Estimated by a model fitted to DFT

At the ML-r2SCAN+rVV10 level, Ti5Te4(110) (I4/m) on PdCoO2(0001) (R-3m) shows an interfacial work of separation of 2.96 J/m2.
At the ML-r2SCAN+rVV10 level, TaSe3(001) (P21/m) on CaCrO4(101) (I41/amd) (remark: this method failed a lab check: work of separation) shows an interfacial work of separation of 0.33 J/m2.
At the ML-r2SCAN+rVV10 level, MoTe2(0001) (P63/mmc) on Li3Sb(111) (Fm-3m) shows an interfacial work of separation of 0.4 J/m2.
At the ML-r2SCAN+rVV10 level, YPt2(110) (Fd-3m) on Ta(100) (Im-3m) shows an interfacial work of separation of 4.39 J/m2.
At the ML-r2SCAN+rVV10 level, R-3m KNdS2(0001) on P42/mnm GeO2(100) shows an interfacial work of separation of 0.33 J/m2.
At the ML-r2SCAN+rVV10 level, Y2BiO2(001) (I4/mmm) on Zr5Te4(110) (I4/m) shows an interfacial work of separation of 1.42 J/m2.
According to ML-r2SCAN+rVV10, Ba3As2O8(01-12) (R-3m) on CuInSe2(110) (I-42d) has an interfacial work of separation of 0.83 J/m2.
At the ML-r2SCAN+rVV10 level, Ti3AlC(100) (Pm-3m) on Ti3AlC2(0001) (P63/mmc) shows an interfacial work of separation of 3.91 J/m2.
At the ML-r2SCAN+rVV10 level, the Pd(111)/TaN-terminated ε-TaN-structured TaN(0001) interface (remark: this method has passed no lab check, and failed one on pairs that react) shows an interfacial work of separation of 2.49 J/m2.
At the ML-r2SCAN+rVV10 level, ZrC(100) (Fm-3m) on TaB(111) (Cmcm) shows an interfacial work of separation of 3.05 J/m2.
At the ML-r2SCAN+rVV10 level, the Nb(110)/LaInO3(001) interface (remark: this method failed a lab check: a work of adhesion's change between two substrates) shows an interfacial work of separation of 3.57 J/m2.
According to ML-r2SCAN+rVV10, YCuO2(10-10) (P63/mmc) on MgAl2Se4(0001) (R-3m) has an interfacial work of separation of 0.34 J/m2.